# A fitted model's guesses (not calculations)

Crystal; Symmetry; Theory; Result
Sc₅AgGeAu₁₂; P6₃/mmc; ML-r2SCAN; hydrostatic bulk modulus 121 GPa
PbBeLa₂O₆; R3; ML-r2SCAN+U shifted to the HSE06 gap; refractive index at 589 nm (across c) 2.20
YMg₄Rh; Pmma; ML-r2SCAN; absorption of a small sphere in water (700 to 1350 nm) 4.74 μm²/μm³
Fe4Si3; Pbcm; ML-r2SCAN; magnetisation 0.506 T
VAg6SnTe8; Pm; ML-r2SCAN+rVV10; hydrostatic bulk modulus 36 GPa
Sr2Ca2OF6; C2/c; ML-r2SCAN; ionic permittivity 5.8
Sn₄TeAs₆; Cc; ML-r2SCAN+rVV10; resistivity times mean free path 143 ×10⁻¹⁶ Ω m²
MnCr2B6; P6/mmm; ML-r2SCAN; least unscreened plasma energy over polarisations 2.57 eV